In place of calculations or measurements, all entries below give a machine-learned model's estimate of what the named method would yield. Some random noise has been added.

The segregation energy per dopant atom that ML-estimated DFT (r2SCAN) assigns to an extra Co atom between lattice sites at the junction of ZrGe2 and Si (001) (remark: an idealized interface) is -2.1 eV.
If ML-estimated hybrid DFT (HSE06) is used for Mo(Zn)–F(Se) in zinc-blende ZnSe (#216), the resulting binding energy (positive if they attract) (between neutral defects) is 0.2 eV.
Applied to the dopant-decorated vacancy Bi3V in diamond-cubic Ge after capturing interstitial Zn, ML-estimated hybrid DFT (HSE06) gives the interstitial binding energy (relative to the existing neutral cluster and a distant neutral interstitial, positive if bound) as 2.45 eV.
Q: What is the ML-estimated DFT (r2SCAN) relaxed work of separation (impurity left on the energetically preferred surface) for Al3Sc (111)/IrO2 (110) (rutile type) with 13.3 atoms/nm² of P between film and substrate (remark: not checked against measurements)? A: 1.4 J m-2.
Note on HfO2 (001) (tetragonal zirconia structure) coated with TiAl (101), with B at an areal density of 7.9 nm^-2 at the boundary (remark: not checked against measurements): impurity-modified work of separation with ML-estimated DFT (r2SCAN) is 1.1 J m-2.
The ML-estimated r2SCAN+rVV10 data give the relaxed adhesion energy (work per area to split the interface, minimized over which surface keeps the impurity) for Pt (111) bonded to O-terminated PtCoO2 (0001) (delafossite type) with 4.2e14 Cr atoms per square centimetre in between (remark: this method has passed no lab check, and failed one on pairs that react) as 2.5 J m-2.
The predicted segregation energy for an interstitial B atom placed at the NiGa-on-Ge (001) interface (remark: an idealized interface), using ML-estimated DFT (r2SCAN), is about -2.59 eV.
Using ML-estimated hybrid DFT (HSE06), we find that the binding energy (positive if they attract) (between neutral defects) for a defect pair of an interstitial Ag atom and a Cr-on-Ge substitution (Ag$_\text{i}$–Cr$_\text{Ge}$) in zinc-blende Si$_{0.5}$Ge$_{0.5}$ (ordered alloy) is 2.5 eV.
Modelling Sc on Si's site next to interstitial H in zinc-blende SiGe (F-43m, an ordered alloy) with ML-estimated hybrid DFT (HSE06), one finds that the binding energy (positive if they attract) (between neutral defects) is 1.6 eV.
Result for Br on Si's site next to F on Si's site in zinc-blende SiGe (F-43m, an ordered alloy), ML-estimated hybrid DFT (HSE06) level, binding energy (positive if they attract) (between neutral defects): 2.0 eV.
System: the defect in diamond cubic Si (Fd-3m) made by adding one Mo atom in an interstitial position to a vacancy whose nearest neighbours include three Al; functional: ML-estimated hybrid DFT (HSE06); attachment energy (one extra neutral interstitial joining a neutral cluster, positive if bound): 2.36 eV.
